Predictions of a model fitted to DFT for materials that may not exist:

ML-r2SCAN+rVV10 predicts that Se4Sn2Ta (Pnma, no. 62) has a predicted band gap of 0.0 eV.